Properties predicted by machine learning (not calculations)

amorphous In74Zn20Ga6 oxide by ML-r2SCAN+rVV10 (remark: a learned potential made the glass) => Young's modulus of elasticity 107 GPa